ML-r2SCAN with HSE06 band edges predicts that a Nb_Ga center in BaSr2GaO4F (I4/mcm) (remark: further charges may be stable) has an acceptor ionization energy (0/1−) of 5.1 eV. ML-r2SCAN with hybrid band edges predicts that a film of a-Be0.7Hf0.3O1.3 on GaN (remark: a learned potential made the glass; this method failed a lab check) has a CBO (Be0.7Hf0.3O1.3 relative to GaN) of 2.5 eV. an ML model of a dielectric-dependent hybrid + SOC predicts that the β-Al0.25In0.5Ga1.25O3–β-Al1.5In0.25Ga0.25O3 heterointerface, coherently strained to (010)-oriented β-Al0.25Ga1.75O3 (remark: this method failed a lab check) has a valence band offset (β-Al0.25In0.5Ga1.25O3 relative to β-Al1.5In0.25Ga0.25O3) of 0.4 eV. ML-HSE06 gives the (116) surface of Sc2O2Te (I4/mmm) (from the bulk band edges) an IP of 4.4 eV. ML-HSE06 gives a K_Mg center in KMgSb (P4/nmm) (remark: further charges may be stable) an acceptor ionization energy (0/1−) of 0.1 eV. ML-r2SCAN predicts that a V_Ga^{0} center in Sc4TiIn3GaTc (P-6) (in the gallium-rich limit) has an E_f of 2.4 eV. ML-r2SCAN+U predicts that MgNi4CoO8 (P-1) (remark: without LO-TO splitting) has a highest-frequency Γ mode without LO–TO splitting of 651 cm⁻¹. ML-HSE06 gives Pa2Ti2Zn3NiO13 (Pm) a predicted band-gap energy of 3.8 eV.